Estimates, from a fitted model

# ML-estimated band gap [eV]; ML-estimated coefficient of thermal conductivity [W/(cm K)]; ML-estimated Debye temperature [K]; ML-estimated dielectric constant; ML-estimated formation enthalpy [eV/atom]
NaCd₂GaO₄: 2.97 0.057 330 9.4 -1.72
NbSiSb₄ClO₁₀: 3.13 0.0128 310 26.4 -2.00
Na₀.₄₉₅K₀.₀₀₅GePb₁.₇₅S₄: 2.06 0.0063 190 34.8 -0.59
TlY₂CuS₄: 1.89 0.0133 260 17.4 -1.66
Ga₂MgTe₄: 1.80 0.0215 190 10.7 -0.60
Rb₂SnBr₀.₉₂Cl₅.₀₈: 3.87 0.0072 150 7.1 -1.71
WS₂O₆: 3.29 0.0357 240 10.1 -1.50
Zr₂AgP₃O₁₂: 5.32 0.0270 470 11.7 -2.82
Ta0.1Nb0.9O2: 0.46 0.0253 560 29.8 -2.81
monoclinic Ta₁.₈Nb₀.₂O₅ [C2/c, No. 15]: 4.04 0.0277 410 41.5 -3.04
Rb₀.₃Li₀.₇Re₂O₄: 0.44 0.0348 360 16.6 -1.68
Cs2CdSi3Se8: 2.83 0.0057 160 8.2 -0.91
Cd0.37Zn0.63Se: 2.22 0.0319 230 9.3 -0.80
In₀.₉₂Ni₀.₀₈TaO₄: 4.57 0.0488 450 22.1 -2.64
hexagonal LiZn₀.₇Cd₀.₃P [P6₃mc, No. 186]: 1.86 0.0377 430 14.8 -0.62
FeCl0.18Br2.82: 1.82 0.0126 150 7.6 -0.71
Pb₀.₉₄Sr₀.₀₆Se: 0.31 0.0135 170 251 -0.58
Ca₂Ta₂Ti₃Si₂O₁₇: 3.52 0.0194 520 32.7 -3.24
CoTiTeO₆: 2.20 0.0440 530 17.1 -1.93
BBiTe₂O: 0.83 0.0117 150 25.4 -0.70
Te₀.₀₈Se₀.₉₂: 1.69 0.0096 160 13.7 0.02
Ga₁.₉In₀.₁S₃: 3.04 0.0208 300 9.8 -1.01
Ni3P2H4O10: 4.65 0.0418 550 6.6 -1.72
Zn₂AsSbSe₅: 1.48 0.0086 200 22.0 -0.43
tetragonal Cs₂TiAg₂O₄ [P4₂/mcm, No. 132]: 2.97 0.0081 200 10.2 -1.77
Li₃SnSb₃Se₇: 1.00 0.0073 210 46.0 -0.65
AlAs₀.₅₉P₀.₄₁: 2.14 0.308 430 10.1 -0.70
Sr2GdInSe5: 2.26 0.0083 210 14.9 -1.79
In₀.₂₄Ga₀.₇₆P: 2.22 0.198 400 11.4 -0.48
AsOsSe: 0.99 0.108 390 22.5 -0.36
Ba0.39Sr0.61HfO3: 5.71 0.0391 480 32.2 -3.72
Sm₃InSi₀.₄Sn₀.₁S₇: 2.41 0.0082 280 17.7 -1.79